Crystal, Symmetry, System, Method, Remark, Result
Sr4RhTaO8, Cmmm, "interstitial H, in the growth that favours it most", ML-r2SCAN with HSE06 band edges, further charges may be stable, midgap formation energy 1.38 eV
monoclinic Al7GaO12, C2/c, "point defect V_Ga, growth conditions most conducive to defect formation", ML-r2SCAN with HSE06 band edges, further charges may be stable, midgap formation energy 3.29 eV
cubic CsK2Sb, -, point defect V_K, "an ML model of the study of a defect (r2SCAN+rVV10, against HSE06's band edges)", further charges may be stable, ΔEf of the defect at midgap under optimal growth conditions for its formation -0.12 eV
monoclinic Ca3Si8P14, P21/c, "point defect S_P, growth conditions most conducive to defect formation", ML-r2SCAN with HSE06 band edges, further charges may be stable, midgap formation energy 1.46 eV